# Values estimated by a neural network (not simulated directly)

At the ML-r²SCAN level, OsSr2O4 (space group I4/mmm, no. 139) shows a predicted band gap of 0.00 eV.
At the ML-r2SCAN+rVV10 with HSE06 band edges level, a tetragonal Ba2ZnN2(110)/cubic SrO(100) stack shows a valence offset (film less substrate) of 1.75 eV.
At the ML-r²SCAN level, EuPr7Li8O16 (space group R-3, no. 148) shows a static dielectric constant of 20.8.
At the ML-r2SCAN+rVV10 level, CdCaCl4 (space group P-62m, no. 189) shows a predicted band gap of 4.17 eV.
At the ML-r2SCAN with HSE06 band edges level, thorium incorporated on the lanthanum sublattice (Th(La)) in double perovskite PtZnLa2O6 (defect formation energy minimized over growth conditions) (remark: further charges may be stable) shows a formation energy with Fermi level in mid gap of 0.95 eV.
At the ML-r²SCAN level, In2Pd3CoSe6 (space group P-3m1, no. 164) shows a bulk modulus of 67 GPa.
At the ML-r2SCAN+rVV10 with HSE06 band edges level, an IrO2(110) contact to single-layer α-In2Se3 (octahedral In down) (remark: this method failed a lab check) shows an electron barrier of 0.13 eV.
At the ML-r2SCAN+rVV10 level, bilayer Sb2AsS2 (remark: this method failed a lab check) shows a work of separation of 0.388 J/m².
At the ML-r2SCAN+rVV10 with HSE06 band edges level, a substitutional nitrogen impurity (N(P)) in phosphorus (space group Cmce, no. 64) (remark: further charges may be stable) shows a transition level above valence band (0/-1) of 0.42 eV.
At the ML-r2SCAN with HSE06 band edges level, a copper-site vacancy (V(Cu)) in CuAlTeGa (space group I2_12_12_1, no. 24) (defect formation energy minimized over growth conditions) (remark: further charges may be stable) shows a formation energy with Fermi level in mid gap of 0.20 eV.
According to ML-r²SCAN, ScInGa2 (space group Fm-3m) has a predicted band gap of 0.00 eV.
At the ML-r²SCAN level, a TaIr3 contact to GaP(110) shows an interface energy of 1.10 J/m².
According to ML-r2SCAN+rVV10, InPaAcBa3As5 (space group P2_1, no. 4) (at T = 300 K) has an isotopically pure lattice thermal conductivity of 1.75 W/(m K).
According to ML-r²SCAN, Sn2Al5NbO14 (space group P2/m, no. 10) has an electronic permittivity by r2SCAN of 3.65.
At the ML-r²SCAN level, the (010) surface of Y2CrN4 (space group Pnma) shows an ionization potential of 4.03 eV.
At the ML-r²SCAN level, Sm3Si6N11 (space group P4bm, no. 100) shows a formation energy of -1.51 eV/atom.
According to ML-r²SCAN, Co3ZnMn2 (space group P6/mmm) has a formation energy of -0.01 eV/atom.
At the ML-r²SCAN level, NaCl-type terbium antimonide shows a formation energy of -1.41 eV/atom.
According to ML-r²SCAN, Zr2HfP2 (space group P4/mbm, no. 127) has a mean linear thermal expansion at 300 K of 7.6 ppm/K.
At the ML-r2SCAN+rVV10 level, a rhombohedral Bi2Te2Se(0001)/hexagonal ZnO(11-20) stack (remark: this method failed a lab check) shows a work of separation of 0.43 J/m².
At the ML-r²SCAN level, Tc on amorphous HfO2 with 7 O/nm² between them (remark: a learned potential made the glass; this method failed a lab check) shows an effective work function of 4.86 eV.
According to ML-r2SCAN+rVV10, Sr2Ba3S4O (space group P4/mbm, no. 127) (at T = 300 K) has an isotopically pure lattice thermal conductivity of 2.14 W/(m K).
At the ML-r²SCAN level, the V–O antisite pair in VTiO4 (space group Cmmm, no. 65) (charge: 0) shows an energy to exchange two nearby atoms of 7.59 eV.
According to ML-HSE06, CuK2RbCs2Sb2 (space group P-42_1m, no. 113) has a predicted band gap of 1.46 eV.
At the ML-r²SCAN level, CuMn3Ca2 (space group R-3m, no. 166) shows a plasma frequency of 2.71 eV.
At the ML-r²SCAN level, NbMnB4 (space group P6/mmm) shows a resistivity at 300 K of 17.6 μΩ cm.
At the ML-r²SCAN level, K4Sb3 (space group P3_121, no. 152) shows a plasma frequency of 0.79 eV.
According to ML-r2SCAN with HSE06 band edges, antisite niobium on the gallium sublattice (Nb(Ga)) in NbGaBa2S6 (space group I4/m, no. 87) (remark: further charges may be stable) has a transition level above valence band (0/-1) of 1.28 eV.
According to ML-r²SCAN, an AuBe/amorphous Al2O3 stack, with 4.5 O/nm² at the interface (remark: a learned potential made the glass) has a unrelaxed work of separation of 3.54 J/m².
According to ML-r2SCAN+rVV10, amorphous Zr82Pb14Hf4 oxynitride with 50% N (remark: a learned potential made the glass) has a density of 6.14 g/cm³.
At the ML-HSE06 level, the (010) NpCeRbKF8 surface (space group Cmmm, no. 65) (from the bulk band edges) shows an ionization potential of 4.01 eV.
According to ML-r²SCAN, WTa2Si2C6 (space group Cmcm, no. 63) has a bulk modulus of 292 GPa.